ML estimates for real and hypothetical materials.

[ML-r2SCAN+rVV10 with HSE06 band edges] P63/mmc PtSn(10-11) on I-42d MgSiAs2(101) (remark: this method failed a lab check): ΦBn = 1.0 eV
[ML-r2SCAN+rVV10 with HSE06 band edges] Fm-3m Co2FeSi(110) on P-4m2 ScGaP2(100) [zincblende (110)] (remark: this method failed a lab check): ΦBn = 0.7 eV
[ML-r2SCAN+rVV10 with HSE06 band edges] tetragonal IrO2(100) on hexagonal AlN(11-20) (remark: this method failed a lab check): ΦBn = 3.6 eV
[ML-r2SCAN+rVV10 with HSE06 band edges] orthorhombic PtSi(101) on orthorhombic MgSiN2(010) (remark: this method failed a lab check): ΦBn = 3.1 eV
[ML-r2SCAN+rVV10 with HSE06 band edges] hexagonal Ta4AlC3(0001) on orthorhombic FeAs2(101), lattice match 2 (remark: this method failed a lab check): ΦBn = 0.6 eV
[ML-r2SCAN+rVV10 with HSE06 band edges] tetragonal CuAl2(101) on cubic PbSe(100) (remark: this method failed a lab check): ΦBn = -0.3 eV
[ML-r2SCAN+rVV10 with HSE06 band edges] cubic Co(110) on rhombohedral LaCuO2(01-12) (remark: this method failed a lab check): ΦBn = 1.5 eV
[ML-r2SCAN+rVV10 with HSE06 band edges] P63/mcm Ti5Si3(0001) on I-42m Cu2WS4(001) (remark: this method failed a lab check): ΦBn = 0.7 eV
[ML-r2SCAN+rVV10 with HSE06 band edges] hexagonal Ti(0001) on rhombohedral CdCl2(0001), lattice match 2 (remark: this method failed a lab check): ΦBn = 0.6 eV
[ML-r2SCAN+rVV10 with HSE06 band edges] hexagonal YCu5(10-10) on orthorhombic MgNb2O6(100) (remark: this method failed a lab check): ΦBn = 0.5 eV
[ML-r2SCAN+rVV10 with HSE06 band edges] cubic NdTe(100) on hexagonal GaS(0001) (remark: this method failed a lab check; 4f levels left out): ΦBn = 0.3 eV
[ML-r2SCAN+rVV10 with HSE06 band edges] hexagonal Ti3Se4(10-10) on monoclinic La2SiO5(10-1) (remark: this method failed a lab check): ΦBn = 1.9 eV
[ML-r2SCAN+rVV10 with HSE06 band edges] P4/mmm FePt(001) on Fm-3m NaBr(100) (remark: this method failed a lab check): ΦBn = 2.1 eV
[ML-r2SCAN+rVV10 with HSE06 band edges] P4/nmm TaMoN(001) on P63/mmc LaSeF(10-12) (remark: this method failed a lab check): ΦBn = 0.0 eV
[ML-r2SCAN+rVV10 with HSE06 band edges] monoclinic Cu6Sn5(110) on tetragonal AgAlSe2(101) (remark: this method failed a lab check): ΦBn = 1.0 eV
[ML-r2SCAN+rVV10 with HSE06 band edges] Cmcm Hf3AlN(021) on I4/mmm Ba4As2O(001) (remark: this method failed a lab check): ΦBn = -0.1 eV
[ML-r2SCAN+rVV10 with HSE06 band edges] tetragonal TiAlN2(001) [rock salt (100)] on orthorhombic Gd3GaO6(110) (remark: this method failed a lab check; 4f levels left out): ΦBn = 0.8 eV
[ML-r2SCAN+rVV10 with HSE06 band edges] hexagonal V2AlC(0001) on orthorhombic InGaN2(100) [wurtzite (11-20)] (remark: this method failed a lab check): ΦBn = -0.3 eV
[ML-r2SCAN+rVV10 with HSE06 band edges] hexagonal Ta2AlC(0001) on hexagonal ZnO(0001)A (remark: this method failed a lab check): ΦBn = 0.2 eV
[ML-r2SCAN+rVV10 with HSE06 band edges] cubic Al(110) on hexagonal BaAgP(10-12), lattice match 4 (remark: this method failed a lab check): ΦBn = 0.4 eV
[ML-r2SCAN+rVV10 with HSE06 band edges] W(110) (Pm-3n) on tetragonal Sr2ZnN2(110) (remark: this method failed a lab check): ΦBn = 0.0 eV
[ML-r2SCAN+rVV10 with HSE06 band edges] cubic HoMg(111) on hexagonal MoS2(0001) (remark: this method failed a lab check; 4f levels left out): ΦBn = 0.5 eV
[ML-r2SCAN+rVV10 with HSE06 band edges] hexagonal Zr5Ge3(10-10) on trigonal GeO2(10-11) (remark: this method failed a lab check): ΦBn = 0.3 eV
[ML-r2SCAN+rVV10 with HSE06 band edges] tetragonal NbRu(110) on trigonal SrZn2As2(0001) (remark: this method failed a lab check): ΦBn = 0.5 eV